{"compound": "monoclinic Ti4MgSe3", "space_group": "#13", "method": "ML-HSE06", "estimated band gap [eV]": 0.0}